Learned estimates of DFT results (not calculations):

Task: estimate the ML-DFT (r2SCAN) result for V2Ga5/BAs(001).
Answer: interfacial energy per unit area (γ_int) 1.17 J m⁻²

Q: What does ML-r²SCAN+rVV10 give for KFe4O3W2 in P-6m2?
A: The enthalpy of formation is -0.79 eV per atom.

Q: What does ML-HSE06 + spin-orbit coupling give for the InGaP (In content 62.5%)/Al0.5625Ga0.4375As0.375Sb0.625 heterojunction, strained to InP (001) (remark: this method failed a lab check)?
A: The ΔEv (In0.625Ga0.375P relative to Al0.5625Ga0.4375As0.375Sb0.625) is -0.60 eV.

Task: estimate the ML-DFT (r2SCAN) result for Ca2Pd2Te in R-3m.
Answer: predicted band gap Eg 0.00 eV

Task: estimate the ML-DFT (r2SCAN) result for Au3Zn on Ga2AsSb(110).
Answer: interfacial energy per unit area (γ_int) 0.42 J m⁻²

Task: estimate the ML-DFT (r2SCAN) result for a largely disordered TiZr gate electrode on amorphous HfO2 (remark: a learned potential made the glass; this method failed a lab check).
Answer: effective work function of the metal on the dielectric 3.58 eV

Task: estimate the ML-DFT (r2SCAN) result for CaAu2GaGe in P4/nmm.
Answer: enthalpy of formation -0.55 eV per atom

Task: estimate the ML-r²SCAN+rVV10 with HSE06 band edges result for a NaF(100) (Fm-3m)/Zn2PN3(100) (Cmc21) stack.
Answer: ΔEv (NaF relative to Zn2PN3) -4.20 eV

Task: estimate the ML-r²SCANh result for K2BaSiTe2Se2 in Fmm2.
Answer: clamped-ion dielectric permittivity ε(∞) 4.61

Q: What does ML-DFT (r2SCAN) give for LuSc3V8Ge4 in Cmcm?
A: The modulus of rigidity (G) is 57 GPa.

Task: estimate the ML-hybrid DFT (HSE06) result for PAl4O7 in Cmcm.
Answer: predicted band gap Eg 1.37 eV

Task: estimate the ML-r²SCAN+rVV10 result for amorphous Al78Si22 oxynitride with 30% N (remark: a learned potential made the glass).
Answer: E_form -2.54 eV per atom

Task: estimate the ML-DFT (r2SCAN) result for YMgIr2BeZn in P4mm.
Answer: plasma frequency ωp 4.24 eV

Q: What does ML-r²SCAN+U give for Rb9CrNi3F18 in P1?
A: The enthalpy of formation is -2.82 eV per atom.

Task: estimate the ML-r²SCAN+rVV10 result for amorphous Hf-Y-O (cation ratio Hf:Y = 83:17) (remark: a learned potential made the glass).
Answer: tensile modulus 144 GPa

Task: estimate the ML-DFT (r2SCAN) result for Li3S4 in P42/mbc (remark: without LO-TO splitting).
Answer: maximum zone-center phonon frequency (no LO-TO splitting) 507 cm-1